Surrogate-model predictions

crystal	functional	remark	work of separation [J/m²]
I41md NbAs(101) on P-3m1 MgBe2N2(0001)	surrogate r²SCAN+rVV10	this method failed a lab check: work of separation	0.55
Co2MnAl(111) [Fm-3m] deposited on MgAg(100) [Pm-3m]	surrogate r²SCAN+rVV10	-	3.06
NbO(110) covered by Pb(001)	surrogate r²SCAN+rVV10	this method has passed no lab check, and failed one on pairs that react	1.79
Pnma TiB(001) on I4/mmm Ba2ZnN2(101)	surrogate r²SCAN+rVV10	this method failed a lab check: work of separation	2.21
ZrC(100) [Fm-3m] deposited on KCuO2(010) [Cmcm]	surrogate r²SCAN+rVV10	this method failed a lab check: work of separation	0.29
Nb3Se4(10-10) [P63/m] deposited on Sb2TeSe2(0001) [R3m]	surrogate r²SCAN+rVV10	this method failed a lab check: work of separation	0.74
Pt(110) [Fm-3m] deposited on Y2Si2O7(110) [C2/m]	surrogate r²SCAN+rVV10	this method failed a lab check: work of separation	1.4
P-3m1 Ta2C(0001) on R-3m RbYS2(0001)	surrogate r²SCAN+rVV10	this method failed a lab check: work of separation	0.34
Cmcm V2B3(111) on P21/m ZrTe3(001)	surrogate r²SCAN+rVV10	-	1
BaCu2O2(001) [I41/amd] deposited on BiOF(001) [P4/nmm]	surrogate r²SCAN+rVV10	-	0.71
P21/m ZrSe3(001) on Pa-3 FeS2(100)	surrogate r²SCAN+rVV10	-	0.34
Pm-3m PrB6(111) on R-3m Ti8C5(0001)	surrogate r²SCAN+rVV10	-	3.95